formula; space group; case; method; isotopically pure lattice thermal conductivity [W/(m K)]
ZnSi2O5; C2221; 300 K; ML-DFT-r2SCAN; 4